MgAl2GeO6 (R-3) / ML-DFT-r2SCAN / mean lattice thermal conductivity with one isotope of each element at 300 K by the Boltzmann equation in r2SCAN: 18.3 W/(m K)
orthorhombic La₂YAg₁₂ (#29) / ML-DFT-r2SCAN / resistivity at 300 K: 40.3 μΩ cm
hexagonal copper (Cu) (#194), dilute-limit Co incorporation / ML-DFT-r2SCAN / heat of solution from its element: 0.55 eV
GaAs/Al0.375Ga0.625P0.9375Sb0.0625 on InP(110) / ML-HSE06 with spin–orbit coupling (remark: this method failed a lab check) / hole barrier from the first layer into the second: 0.28 eV
monoclinic Mg₂ScHf₃N₆(010) slab (#12) / ML-DFT-r2SCAN / work function: 2.18 eV
monoclinic NbOSe₂ (#5) / ML-r2SCAN+D4 / bulk modulus: 44.3 GPa
rhombohedral Cu₃Ag₁₂MoRh₆ (#148) / ML-DFT-r2SCAN / formation energy: 0.10 eV per atom
orthorhombic Sc₃₀Sb₂Te₁₀As₃ (#67) / ML-DFT-r2SCAN / formation energy: -0.95 eV per atom
bilayer NaAlAs4O12 / ML-r2SCAN+rVV10 (remark: this method failed a lab check) / work of separation: 0.453 J/m²
ZrS₃ monolayer/Co (0001) interface / ML-r2SCAN+rVV10 with HSE06 band edges (remark: this method failed a lab check) / electron barrier: 0.16 eV
hexagonal ordered Zr₁.₅Ti₁.₅NiC (#176) / ML-DFT-r2SCAN / formation energy: -0.57 eV per atom
BaGaAlTe4 (P4/nbm), As on Te's site / ML-r2SCAN+rVV10 with HSE06 band edges (remark: further charges may be stable) / transition level above valence band (0/-1): 0.65 eV